Estimated by a model fitted to DFT

{"compound": "TiSi₂(021) [Cmcm]/cubic Na(110) interface", "method": "surrogate r2SCAN+rVV10", "work of interfacial separation [J/m^2]": 1.37}
{"compound": "hexagonal Tc(101̄0)/monoclinic Ba₂ZnO₃(001) interface", "method": "surrogate r2SCAN+rVV10", "remark": "this method failed a lab check: work of separation", "work of interfacial separation [J/m^2]": 1.41}
{"compound": "cubic Lu₂Sn₂O₇(110)/cubic InP(110) interface", "method": "surrogate r2SCAN+rVV10", "work of interfacial separation [J/m^2]": 0.92}
{"compound": "CuZn(110)/Zr-terminated orthorhombic perovskite-type SrZrO₃(101) interface", "method": "surrogate r2SCAN+rVV10", "remark": "this method failed a lab check: a work of adhesion's change between two substrates", "work of separation (WoS) [J/m^2]": 1.11}
{"compound": "Sc(0001)/rock salt-type KBr(001) interface", "method": "surrogate r2SCAN+rVV10", "remark": "this method failed a lab check: a work of adhesion's change between two substrates", "work of separation (WoS) [J/m^2]": 0.53}
{"compound": "orthorhombic YCuS₂(001)/orthorhombic Rb₂Se₃(110) interface", "method": "surrogate r2SCAN+rVV10", "work of interfacial separation [J/m^2]": 0.4}
{"compound": "cubic YB₆(111)/rhombohedral CaSnO₃(0001) interface", "method": "surrogate r2SCAN+rVV10", "remark": "this method failed a lab check: work of separation", "work of interfacial separation [J/m^2]": 0.84}
{"compound": "GaSe(0001) [P6̄m2]/hexagonal CdS(112̄0) interface", "method": "surrogate r2SCAN+rVV10", "work of interfacial separation [J/m^2]": 0.24}
{"compound": "cubic BeSe(100)/orthorhombic ZrO₂(100) interface", "method": "surrogate r2SCAN+rVV10", "work of interfacial separation [J/m^2]": 1.8}
{"compound": "tetragonal Ag₂BaGeS₄(100)/rhombohedral Sr₂NI(0001) interface", "method": "surrogate r2SCAN+rVV10", "work of interfacial separation [J/m^2]": 0.64}
{"compound": "P-42m AgIn5Se8(001) on Fm-3m LiBr(100)", "method": "surrogate r2SCAN+rVV10", "work of interfacial separation [J/m^2]": 0.22}
{"compound": "hexagonal WN(101̄2)/hexagonal Si₃N₄(101̄0) interface", "method": "surrogate r2SCAN+rVV10", "remark": "this method failed a lab check: work of separation", "work of interfacial separation [J/m^2]": 3.38}
{"compound": "Pa-3 PdSb2(110) on I4/mcm TiSb2(101)", "method": "surrogate r2SCAN+rVV10", "work of interfacial separation [J/m^2]": 1.7}
{"compound": "trigonal Ti₂O(011̄1)/hexagonal Zr₂InN(0001) interface", "method": "surrogate r2SCAN+rVV10", "work of interfacial separation [J/m^2]": 3.35}
{"compound": "TiSi₂(001) [Fddd]/monoclinic SnNb₂O₆(001) interface", "method": "surrogate r2SCAN+rVV10", "remark": "this method failed a lab check: work of separation", "work of interfacial separation [J/m^2]": 1.74}
{"compound": "Pm-3m TaIr3(100) on P4/mmm TiAl(110)", "method": "surrogate r2SCAN+rVV10", "work of interfacial separation [J/m^2]": 6.54}